Compound	Functional	Remark	Gravimetric density [g/cm3]
a-Si$_{0.61}$Ca$_{0.39}$O$_x$N$_y$ (N/(N+O) = 0.58)	ML-r2SCAN+rVV10	a learned potential made the glass	2.92
As$_4$Hf$_2$Si$_6$Ta$_{88}$ metallic glass	ML-r2SCAN+rVV10	a learned potential made the glass	15.20
a-B$_{49}$N$_{47}$Ti$_4$	ML-r2SCAN	a learned potential made the glass	2.43
a-Si$_{0.43}$Al$_{0.42}$Ca$_{0.15}$O$_{1.64}$	ML-r2SCAN+rVV10	a learned potential made the glass	2.66
a-Ta$_{0.47}$Y$_{0.39}$Zr$_{0.14}$O$_{2.04}$	ML-r2SCAN+rVV10	a learned potential made the glass	6.84
B$_{30}$Co$_{63}$Fe$_7$ metallic glass	ML-r2SCAN	a learned potential made the glass	8.00
amorphous Bi65Si18Zn17 oxide	ML-r2SCAN+rVV10	a learned potential made the glass	7.36
a-Si$_{0.72}$La$_{0.14}$Ti$_{0.14}$O$_{1.93}$	ML-r2SCAN+rVV10	a learned potential made the glass	3.06
a-Sn$_{0.7}$In$_{0.15}$Zn$_{0.15}$O$_{1.775}$	ML-r2SCAN+rVV10	a learned potential made the glass	6.54
a-Al$_{0.71}$Mg$_{0.23}$Si$_{0.06}$O$_{1.415}$	ML-r2SCAN+rVV10	a learned potential made the glass	3.03
a-Si$_{0.52}$Y$_{0.48}$O$_x$N$_y$ (N/(N+O) = 0.26)	ML-r2SCAN+rVV10	a learned potential made the glass	4.03
a-Ba$_{0.88}$B$_{0.12}$O$_x$N$_y$ (N/(N+O) = 0.77)	ML-r2SCAN+rVV10	a learned potential made the glass	5.05
a-Al$_{0.84}$B$_{0.16}$O$_x$N$_y$ (N/(N+O) = 0.83)	ML-r2SCAN+rVV10	a learned potential made the glass	2.99
a-As$_{30}$Ge$_{44}$Se$_{20}$Te$_6$	ML-r2SCAN+rVV10	a learned potential made the glass	4.99
a-S$_{18}$Se$_{63}$Si$_6$Zn$_{13}$	ML-r2SCAN+rVV10	a learned potential made the glass	3.83
a-As$_{13}$S$_{79}$Sn$_8$	ML-r2SCAN+rVV10	a learned potential made the glass	2.77
Ni$_{34}$Ti$_7$W$_{59}$ metallic glass	ML-r2SCAN	a learned potential made the glass	15.42
a-Hf$_{0.68}$Si$_{0.17}$Ti$_{0.15}$O$_2$	ML-r2SCAN+rVV10	a learned potential made the glass	7.44
amorphous Al60La23Hf12Y5 oxynitride with 23% N	ML-r2SCAN+rVV10	a learned potential made the glass	5.05
amorphous Na75Hf25 oxide	ML-r2SCAN+rVV10	a learned potential made the glass	4.77
a-Hf$_{0.39}$Ta$_{0.35}$Ti$_{0.18}$Zr$_{0.08}$O$_{2.175}$	ML-r2SCAN+rVV10	a learned potential made the glass	7.64
a-Al$_{0.53}$Hf$_{0.31}$W$_{0.16}$O$_{1.895}$	ML-r2SCAN+rVV10	a learned potential made the glass	6.02
a-Al$_{0.65}$Ta$_{0.26}$Zr$_{0.09}$O$_x$N$_y$ (N/(N+O) = 0.29)	ML-r2SCAN+rVV10	a learned potential made the glass	5.38
amorphous Ni45P55	ML-r2SCAN	a learned potential made the glass	5.26